Estimates, from a fitted model

Columns: ML-estimated band gap [electron-volts]; ML-estimated formation enthalpy [eV/atom]; ML-estimated total thermal conductivity [W/(m K)]
Cs₂SnBr₄.₈Cl₁.₂: 3.30, -1.56, 0.53
Ba₀.₀₂Cu₀.₉₈O: 1.24, -0.82, 5.5
Ca(EuS₂)₂: 1.85, -2.22, 2.12
Ba₀.₄₁Zn₀.₅₉Se: 2.51, -1.48, 0.88
Nb₂Cu₂.₈₂Co₀.₁₈O₈: 2.43, -1.93, 2.47
Tl₂PtI₆: 1.24, -0.42, 0.54
AgCdSbS₃ [C2/c]: 1.90, -0.39, 0.51
PbSe0.75O0.25: 0.44, -0.63, 1.22